A fitted model's guesses for real and hypothetical materials (not first-principles results)

ordered Mg₀.₅Zn₀.₅SiP₂ [No. 82] by ML-r2SCANh -> high-frequency relative permittivity 8.2
ordered MgSe₀.₈S₀.₂(112̄0) [No. 156] by ML-r2SCAN+rVV10 -> ionization energy 6.42 eV
zinc oxide/InGaN (18.75% In) interface grown on GaN(101̄0) by ML-HSE06 with spin–orbit coupling (remark: this method failed a lab check) -> valence band offset of the first layer with respect to the second layer -0.12 eV
non-crystalline Al₃₈Te₃₇Se₂₅ (at.%) by ML-r2SCAN with HSE06's shift (remark: a learned potential made the glass; this method failed a lab check) -> estimated Eg (Tauc) 1.76 eV
InAs3O6 [Cmc21] by ML-hybrid DFT (HSE06) -> estimated band gap 3.94 eV
non-crystalline Al₂O₃–In₂O₃ (83 mol% Al₂O₃, 17 mol% In₂O₃) by an ML model of a learned potential -> mass density (ρ) 3.38 g/cc
Nb₃AlSi₃WO(001) [No. 5] by ML-r2SCAN+rVV10 -> surface energy 2.23 J/m^2
rhombohedral MgPdF₆(011̄2)/orthorhombic silicon disulfide (100) by ML-r2SCAN+rVV10 with HSE06 band edges -> valence band offset of the film with respect to the substrate -3.19 eV